MgV4Sb8 (space group F-43m) / ML-r²SCAN / maximum local magnetic moment: 2.00 μB
BaLaGaS4 (space group P2_1/m) / ML-HSE06 / predicted band gap in the presence of spin-orbit coupling: 2.55 eV
Mn4V2Ni3Pd3 (space group F222) / ML-r²SCAN / d ln M/d ln V: 0.75
SrCaSi (space group Pnma) / ML-r²SCAN / predicted derivative of the smallest direct gap with respect to ln V: 1.52 eV
La2Au4Zn3Al (space group P-4m2) / ML-r²SCAN / elastic stiffness C66: 2.7 GPa
Ga2Se5 (space group I4/m) / ML-r2SCAN + SOC / CB spin-splitting coefficient α: 0.0000 eV Å
ZnCdTe (Zn fraction 0.9375)/InAs interface, (001) orientation, at the in-plane lattice constant of GaSb / ML-HSE06 + SOC / predicted bandgap of Zn0.9375Cd0.0625Te: 1.88 eV
Ba8SrMgInPt2 (space group I4/mmm) / ML-r²SCAN / v_t: 1.38 km/s
HgSnSeO6 (space group P312) / ML-r²SCAN / energy separation between the two lowest conduction bands: 4.18 eV
Th2CuC2 (space group I4/mmm) / ML-r²SCAN / mean sound velocity v_m: 2.79 km/s
FrCsRe2O8 (space group P-1) / ML-r2SCAN+rVV10 / cohesive energy: 5.43 eV per atom
film of Fe(110) on cubic TaN(100) / ML-r2SCAN+rVV10 / smallest cross-interface atomic separation: 2.16 Å
Co21Cu6Ga25Sn2 (space group Cmmm) / ML-r²SCAN / maximum local magnetic moment: 1.01 μB
Ta4ZnBeBi2 (space group P-6m2) / ML-r²SCAN / ρλ figure of merit along the worst transport axis: 32.7 ×10⁻¹⁶ Ω m²
Zr3TaN4 (space group P-6m2) / ML-r²SCAN / dip reflectivity R_dip: 41.0 %
Ca2Mn6B (space group P4/mmm) / ML-r²SCAN / ε″ (interband, 0.5 eV): 41.3